A fitted model's guesses for materials that may not exist

| compound | symmetry | system | theory | remark | result |
|---|---|---|---|---|---|
| Ac₂ZrO₅ | Cmcm, orthorhombic | - | ML-r2SCAN0 | without LO-TO splitting | highest phonon wavenumber at q = 0 (without LO–TO splitting) 691 cm^-1 |
| orthorhombic ZnSiN₂(100)/hexagonal WS₂(0001) interface, coincidence cell 2 | - | - | ML-r2SCAN+rVV10 with HSE06 band edges | - | VBM of ZnSiN₂ relative to WS₂ -1.47 eV |
| BiInO₃/BaSnO₃ heterojunction, pseudomorphic on Ba₀.₅Pb₀.₅HfO₃(001) | - | - | an ML model of a dielectric-dependent hybrid+SOC | this method failed a lab check | CBM of BaSnO₃ relative to BiInO₃ -1.56 eV |
| ZrRu on BeTe(001) | - | - | ML-DFT-r2SCAN | - | interface energy E_int 0.87 J m⁻² |
| Sc₂GeP | Cmcm, orthorhombic | neutral scandium vacancy (V_{Sc}), μ_Sc at the Sc-rich limit | ML-DFT-r2SCAN | - | energy of formation 3.71 eV |
| a-Se₀.₇₉Si₀.₁₇Ga₀.₀₄ | - | - | an ML model of a learned potential | - | density ρ 3.62 g cm⁻³ |
| amorphous SiO2/HfO2 with an oxide layer of 75% Po and 25% Li | - | - | ML-DFT-r2SCAN | a learned potential made the glass; this method failed a lab check; the HfO2 is largely crystalline | V_t shift -0.943 V |
| amorphous Ta61Ti39 oxynitride with 22% N | - | - | ML-DFT-r2SCAN | a learned potential made the glass | estimated bandgap energy with band tails included 2.43 eV |